Neural-network predictions for real and hypothetical materials:

When FrBaSb (space group P4/nmm) is calculated with ML-r2SCAN+rVV10, the in-plane (ab) electron effective mass is 0.3 m_0.
We ran ML-r2SCAN+U on MoZrF6 (space group R-3) and found that its in-plane (ab) electron effective mass is 6 m_0.
We ran ML-r2SCAN+rVV10 on Rb$_3$Ca$_2$GeCl$_9$ (space group P$\bar{4}$m2) and found that its in-plane (ab) electron effective mass is 1.0 m_0.
We ran ML-r2SCAN on CsN3 (space group I4/mcm) and found that its in-plane (ab) electron effective mass is 0.9 m_0.
We ran ML-r2SCAN+rVV10 on AlSiSe$_3$ (space group P$\bar{3}$1m) and found that its in-plane (ab) electron effective mass is 0.22 m_0.
When LaPdSbO$_6$ (space group P$\bar{3}$1c) is calculated with ML-r2SCAN, the in-plane (ab) electron effective mass is 4 m_0.
When NaNbF$_6$ (space group P4$_2$/mcm) is calculated with ML-r2SCAN, the in-plane (ab) electron effective mass is 24 m_0.
When CsIO4 (space group I41/a) is calculated with ML-r2SCAN, the in-plane (ab) electron effective mass is 0.8 m_0.
We ran ML-r2SCAN+rVV10 on TlSb$_4$O$_6$Br (space group P6/mmm) and found that its in-plane (ab) electron effective mass is 0.6 m_0.
We ran ML-r2SCAN on Ra$_3$CaTa$_2$O$_9$ (space group P6$_3$) and found that its in-plane (ab) electron effective mass is 1.2 m_0.
When KCdBe2(PrO3)2F (space group P-31c) is calculated with ML-r2SCAN, the in-plane (ab) electron effective mass is 0.5 m_0.
We ran ML-r2SCAN+rVV10 on Rb$_3$Sr$_3$AlSb$_4$ (space group P6$_3$mc) and found that its in-plane (ab) electron effective mass is 0.5 m_0.
We ran ML-r2SCAN on KIn$_3$Cr$_2$O$_8$(OH)$_6$ (space group R$\bar{3}$m) and found that its in-plane (ab) electron effective mass is 9 m_0.
We ran ML-r2SCAN+rVV10 on CsInCl4 (space group I41/amd) and found that its in-plane (ab) electron effective mass is 0.6 m_0.
When K$_4$La$_3$YO$_8$ (space group R3) is calculated with ML-r2SCAN, the in-plane (ab) electron effective mass is 0.7 m_0.
When Rb$_2$CdCl$_2$F$_2$ (space group I4/mmm) is calculated with ML-r2SCAN+rVV10, the in-plane (ab) electron effective mass is 0.5 m_0.
We ran ML-r2SCAN on TlNa$_2$Cd$_2$F$_7$ (space group I4/mmm) and found that its in-plane (ab) electron effective mass is 0.6 m_0.
We ran ML-r2SCAN+rVV10 on Rb$_2$PdBr$_4$ (space group I4/mmm) and found that its in-plane (ab) electron effective mass is 0.6 m_0.
We ran ML-r2SCAN+rVV10 on K$_2$LaNpS$_4$ (space group P$\bar{3}$m1) and found that its in-plane (ab) electron effective mass is 0.5 m_0.
When SrZn3V2O8(OH)2 (space group R-3m) is calculated with ML-r2SCAN+U, the in-plane (ab) electron effective mass is 4 m_0.
When MgBaO2 (space group R3m) is calculated with ML-r2SCAN+rVV10, the in-plane (ab) electron effective mass is 0.6 m_0.
We ran ML-r2SCAN on CdMoPa$_2$O$_8$ (space group I$\bar{4}$m2) and found that its in-plane (ab) electron effective mass is 4 m_0.
We ran ML-r2SCAN on Th$_3$PAs$_3$ (space group R$\bar{3}$) and found that its in-plane (ab) electron effective mass is 0.4 m_0.
We ran ML-r2SCAN+rVV10 on RbScIn$_2$Br$_6$ (space group R$\bar{3}$) and found that its in-plane (ab) electron effective mass is 5 m_0.
We ran ML-r2SCAN+U on SrLaCrO$_4$ (space group I4$_1$/amd) and found that its in-plane (ab) electron effective mass is 0.6 m_0.
When Dy$_3$CuBiS$_7$ (space group P6$_3$) is calculated with ML-r2SCAN, the in-plane (ab) electron effective mass is 6 m_0.
When AgMn2InSe4 (space group I-42m) is calculated with ML-r2SCAN+rVV10, the in-plane (ab) electron effective mass is 0.21 m_0.
When Ra2AsBr (space group R-3m, no. 166) is calculated with ML-r2SCAN+rVV10, the in-plane (ab) electron effective mass is 0.4 m_0.
When TlAs4O6I (space group P6/mmm) is calculated with ML-r2SCAN+rVV10, the in-plane (ab) electron effective mass is 0.5 m_0.
We ran ML-r2SCAN+rVV10 on LiZn$_2$InTe$_4$ (space group I$\bar{4}$2m) and found that its in-plane (ab) electron effective mass is 0.16 m_0.
When Ba$_{10}$N$_5$BrF$_4$ (space group R$\bar{3}$m) is calculated with ML-r2SCAN, the in-plane (ab) electron effective mass is 0.6 m_0.
We ran ML-r2SCAN+U on Ni$_4$Sb$_2$O$_9$ (space group P$\bar{3}$c1) and found that its in-plane (ab) electron effective mass is 0.3 m_0.